Surrogate-model predictions

baddeleyite-type hafnium oxide, Be_Hf–H_i center by ML-estimated HSE => binding energy E_b (positive if bound) for Be_Hf× + H_i• ⇌ (Be_Hf-H_i)• 1.01 eV
alpha-alumina in R-3c, Zn_Al–N_i center by surrogate HSE (remark: shallow levels aren't counted) => (+1/0) thermodynamic transition level above the valence band edge 2.06 eV
rutile (titanium dioxide), O_Ti–S_O center by surrogate HSE (remark: shallow levels aren't counted) => (+8/+6) thermodynamic transition level above the valence band edge 0.59 eV
bixbyite In2O3 in Ia-3, S on O's site next to Ta on In's site by ML-estimated HSE (remark: shallow levels aren't counted) => (+4/+2) thermodynamic transition level above the valence band edge 1.01 eV
h-BN in P63/mmc, Ge on B's site next to Mo on B's site by ML-HSE => binding energy E_b (positive if bound) for Ge_B• + Mo_B× ⇌ (Ge_B-Mo_B)• 0.66 eV
magnesium oxide (MgO), Ag_Mg–F_O center by ML-predicted HSE (remark: shallow levels aren't counted) => (+1/0) thermodynamic transition level above the valence band edge 1.79 eV
aluminum nitride (AlN), Re_Al–Be_i center by ML-estimated HSE => binding energy E_b (positive if bound) for Fermi level in the middle of the gap 0.15 eV
4H-silicon carbide, Be_Si–Mg_C center by ML-predicted HSE (remark: shallow levels aren't counted) => (-2/-3) thermodynamic transition level above the valence band edge 2.92 eV
tetragonal tin monoxide in P4/nmm, molybdenum interstitial migration, q = +3 by ML-predicted r²SCAN => migration barrier 1.25 eV
sinoite (disilicon dinitride oxide), Be_Si–Re_Si center by ML-estimated HSE => binding energy E_b (positive if bound) for Be_Si′ + Re_Si• ⇌ (Be_Si-Re_Si)× 2.22 eV
monoclinic IGZO (InGaZnO4) in P2/m, Va_Zn–Co_i center, chemically ordered alloy by ML-HSE => binding energy E_b (positive if bound) for Fermi level at the valence band maximum 1.17 eV
alpha-quartz silica in P3221, Be_Si–H_i center by ML-HSE => binding energy E_b (positive if bound) for Be_Si′ + H_i• ⇌ (Be_Si-H_i)× 2.51 eV
beta-silicon nitride, S_N–Va_Si center by ML-predicted HSE => binding energy E_b (positive if bound) for Fermi level at the conduction band minimum 1.91 eV
monoclinic ordered Hf0.5Zr0.5O2 in Pc, N_O–F_i center, chemically ordered alloy by ML-estimated HSE (remark: shallow levels aren't counted) => (+4/+3) thermodynamic transition level above the valence band edge 1.22 eV
HfSiO4 in I41/amd, Ti on Si's site next to interstitial Na by ML-estimated HSE (remark: shallow levels aren't counted) => (0/-1) thermodynamic transition level above the valence band edge 5.82 eV
cubic Y2O3 in Ia-3, Ge on Y's site next to interstitial vanadium (V, which isn't a vacancy) by ML-predicted HSE => binding energy E_b (positive if bound) for Ge_Y′′′ + vanadium_i× ⇌ (Ge_Y-vanadium_i)′′′ 1.92 eV